Calculated results with some random noise added

Crystal & Symmetry & Case & Method & Pair binding energy at total charge -2 [eV] \\
\hline
monoclinic HfO2 & P21/c & Ca occupying one Hf site adjacent to substitutional Zr on the Hf site & approximate HSE06 & -0.35 \\